| Crystal | Space group | Functional | Remark | Estimated band gap [eV] |
|---|---|---|---|---|
| CsW(O2)F5 | Cm | ML-HSE06 | - | 4.54 |
| HoBiSe3 | R3m | ML-HSE06 | 4f levels left out | 1.60 |
| NaGaO2 | R-3m | ML-HSE06+D3 | - | 5.20 |
| GaW3(AsO4)6 | P1 | ML-HSE06 | - | 1.24 |
| CrNb4V2SiO20 | P-4 | ML-HSE06 | - | 3.02 |
| Y3Mg2CdHg6Bi8 | P3 | ML-HSE06 | - | 0.00 |
| Ag2Co3F8 | C2/m | ML-HSE06 | - | 3.40 |
| Lu2UO6 | P2/c | ML-HSE06 | - | 3.30 |
| Na2TiTeSe2 | C2/m | ML-HSE06 | - | 1.08 |
| MgZrSiO5 | C2/c | ML-HSE06 | - | 6.08 |
| MgZnTe2 | R-3m | ML-G0W0 with spin-orbit coupling | - | 0.80 |
| Ca5Pd4O8(OH)F | P-3m1 | ML-HSE06+D3 | - | 2.30 |
| Cs3InCl6 | P21/c | ML-HSE06 | - | 5.21 |
| C6H14ClNO3Zn | P-1 | ML-HSE06 | - | 6.55 |
| Cu2BeSiSe2S2 | Fmm2 | ML-HSE06 | - | 2.08 |
| Zr2Se3 | R-3 | ML-HSE06 | - | 0.00 |
| K2NpIn6Rh2Se15 | C2/m | ML-HSE06 | - | 1.56 |
| Sr2ScF7 | R3m | ML-HSE06 | - | 8.71 |
| Mn3Si2Pd3Se10 | P2 | ML-HSE06 | - | 0.60 |
| Ti7GeO16 | Cm | ML-GW (G0W0@r2SCAN) | - | 4.01 |
| CaSi3S2 | R-3m | ML-HSE06 | - | 1.21 |
| Ti6AsPN6 | P63/mcm | ML-HSE06 | - | 0.00 |
| Nb6VSi16Pt | I4/m | ML-HSE06 | - | 0.00 |
| MgCd2Bi6S12 | P212121 | ML-HSE06 | - | 1.97 |
| ZrMo2WO2F12 | C2/m | ML-HSE06 | - | 1.98 |
| CuPdGeSe4 | Imma | ML-HSE06 | - | 0.00 |
| Na3U8Tl7Ag7Ge2Se27 | P-3 | ML-HSE06 | - | 1.44 |
| Sr3Ca2Sn2N6 | Cc | ML-HSE06 | - | 2.31 |
| HgCd2BeTe4 | Pc | ML-HSE06 | - | 1.68 |
| C11H12O2 | P-1 | ML-GW (G0W0@r2SCAN) | - | 5.50 |
| Cs2PaOF5 | Ibam | ML-HSE06 | - | 5.97 |
| ThGeS4 | I41/a | ML-HSE06 | - | 2.35 |